Ca3N6Te2 (R-3), (11-26) surface by ML-r²SCAN+rVV10 -> ionization energy 4.21 eV
(0001) Al2O(TeO3)2 surface (P-3m1) by ML-r2SCAN meta-GGA -> ionization energy 5.64 eV
SmCuTeS (Pbca), (100) surface by ML-r²SCAN+rVV10 (remark: 4f levels left out) -> ionization energy 5.15 eV
(010) Li6Mg2OAs2S surface (Pc) by ML-r2SCAN meta-GGA -> ionization energy 3.67 eV
K2PdS (Cmcm), (001) surface by ML-r²SCAN+rVV10 -> ionization energy 2.37 eV
(10-10) InGaO3 surface (P63/mmc) by ML-r2SCAN meta-GGA -> ionization energy 6.11 eV
(001) NiV2O6 surface (Pmma) by ML-r²SCAN+U -> ionization energy 8.02 eV
(001) Lu6Si4O17 surface (P2/c) by ML-r2SCAN meta-GGA -> ionization energy 5.92 eV
PbMn2Ti3O12 (P-421m), (201) surface by ML-r²SCAN+U+rVV10 -> ionization energy 7.06 eV
(001) CuSc2InS4 surface (P2/m) by ML-r2SCAN meta-GGA -> ionization energy 4.75 eV
(0001) BiGeSe3 surface (P-31m) by ML-r²SCAN+D4 -> ionization energy 5.83 eV
(101) AgCdAlTe3 surface (C222) by ML-r2SCAN meta-GGA -> ionization energy 5.45 eV